Surrogate-model predictions for real and hypothetical materials:

ML-DFT-r2SCAN gives NbV₅Ir₂ (space group P4̄m2) a room-temperature resistivity of 20.4 μΩ-cm.
ML-DFT-r2SCAN gives Pa₉O₂N₁₄ (space group P3̄) a room-temperature resistivity of 114 μΩ-cm.
ML-DFT-r2SCAN predicts that TbCoIn5 (space group P4/mmm) has a room-temperature resistivity of 13.4 μΩ-cm.
ML-DFT-PBEsol gives La₃Si₂Ir (space group P2/c) a room-temperature resistivity of 192 μΩ-cm.
ML-DFT-r2SCAN gives LaMg₄Cu₁₃Si₂Ag₂ (space group Cmme) a room-temperature resistivity of 17.7 μΩ-cm.
ML-DFT-r2SCAN gives ZnCu (space group Pm-3m) a room-temperature resistivity of 4.16 μΩ-cm.
ML-DFT-r2SCAN gives BaDy2Sn3Pd3 (space group I4132) a room-temperature resistivity of 69 μΩ-cm.
ML-PBEsol with spin–orbit coupling gives FeCo₇ (space group Fmmm) a room-temperature resistivity of 3.57 μΩ-cm.